Estimates from a network trained on simulations (not simulated directly)

Q: What does ML-r2SCAN give for V on Si's site in HfSiO4 (I41/amd) (remark: further charges may be stable)?
A: The (0/1-) defect level above the top of the valence band is 4.2 eV.

Q: What does ML-HSE06 give for a carbon atom occupying an oxygen lattice site in columbite-type MgNb$_2$O$_6$ (remark: further charges may be stable)?
A: The (0/1-) defect level above the top of the valence band is 3.2 eV.